Estimated by a model fitted to DFT

BeO(11-20) covered by CoPt(101) | surrogate r2SCAN+rVV10 (remark: this method failed a lab check: work of separation) | work of separation 0.7 J m⁻²